{"compound": "Mn2VF6", "space_group": "P4_2/mnm, No. 136", "method": "ML-r²SCAN+U+rVV10 and HSE06", "εs": 6.1}
{"compound": "Mg2PN3", "space_group": "P4_2/mnm, No. 136", "method": "ML-r2SCAN", "εs": 9}
{"compound": "Tb3CuSnS7", "space_group": "P-1, No. 2", "method": "ML-HSE06+D3", "εs": 15}
{"compound": "Sr(OH)Cl", "space_group": "P6_3mc, No. 186", "method": "ML-r2SCAN", "εs": 7}
{"compound": "Sr2RuF7", "space_group": "P21/c", "method": "ML-r2SCAN", "εs": 8}
{"compound": "Ba(SeCN)Cl", "space_group": "P21/m", "method": "ML-r²SCANh", "εs": 7}
{"compound": "Y2ZrGeTe6", "space_group": "C2/m, No. 12", "method": "ML-r²SCAN and r²SCAN+rVV10", "εs": 40}
{"compound": "CuLa2ZrO6", "space_group": "P2_1/c, No. 14", "method": "ML-HSE06", "εs": 29}
{"compound": "K3HSe2O8", "space_group": "C2/c, No. 15", "method": "ML-HSE06", "εs": 7}
{"compound": "K2Cu4W4SiO16F6", "space_group": "C2/m, No. 12", "method": "ML-r²SCANh", "εs": 12}
{"compound": "RbKTiO3", "space_group": "P2_1/m, No. 11", "method": "ML-r²SCAN, with HSE06's ε∞", "εs": 10}
{"compound": "RbN3", "space_group": "I4/mcm, No. 140", "method": "ML-r²SCANh", "εs": 5.5}
{"compound": "Zn6Si7Ge2O23", "space_group": "C2/m, No. 12", "method": "ML-r2SCAN", "εs": 8}
{"compound": "K2Mg(GeO3)2", "space_group": "R-3m, No. 166", "method": "ML-r2SCAN", "εs": 8}
{"compound": "Li3Se4", "space_group": "C2/m, No. 12", "method": "ML-r2SCAN", "εs": 25}
{"compound": "HfMg5SnPd2O12", "space_group": "C2/c, No. 15", "method": "ML-r²SCAN+U and HSE06", "εs": 11}
{"compound": "NaRaSc(BO3)2", "space_group": "R-3, No. 148", "method": "ML-r2SCAN", "εs": 12}
{"compound": "Mo2OSe3", "space_group": "P3m1, No. 156", "method": "ML-r²SCAN and r²SCAN+rVV10", "εs": 13}
{"compound": "Y2Ag2S3Se", "space_group": "P-1", "method": "ML-r²SCAN and r²SCAN+rVV10", "εs": 16}
{"compound": "SrSeP2O7", "space_group": "P2_1/c, No. 14", "method": "ML-r²SCAN+U, with HSE06's ε∞", "εs": 7}
{"compound": "HfP2O7", "space_group": "P2_1/c, No. 14", "method": "ML-r2SCAN", "εs": 7}
{"compound": "TcWO4", "space_group": "C2/m", "method": "ML-PBEsol+U", "εs": 24}
{"compound": "SrTiTeO5", "space_group": "C2/c, No. 15", "method": "ML-r2SCAN", "εs": 26}
{"compound": "TlZnGaO4", "space_group": "R3m, No. 160", "method": "ML-r2SCAN", "εs": 13}
{"compound": "ZnMoO4", "space_group": "P2/c", "method": "ML-r²SCANh", "εs": 19}
{"compound": "MgLa2S4", "space_group": "I-42d, No. 122", "method": "ML-r2SCAN", "εs": 24}
{"compound": "TiSr3O9", "space_group": "Cc", "method": "ML-r²SCAN+U and HSE06", "εs": 12}
{"compound": "Cs4TeSe3", "space_group": "Ama2, No. 40", "method": "ML-r²SCAN and r²SCAN+rVV10", "εs": 7}
{"compound": "Sr3Gd4O9", "space_group": "R3, No. 146", "method": "ML-r2SCAN", "εs": 20}
{"compound": "HgPtO3", "space_group": "P2_1/m, No. 11", "method": "ML-PBEsol+U", "εs": 13}
{"compound": "LuGaHfO5", "space_group": "Pnma", "method": "ML-r2SCAN", "εs": 14}
{"compound": "IrS2", "space_group": "Pnma, No. 62", "method": "ML-r2SCAN", "εs": 18}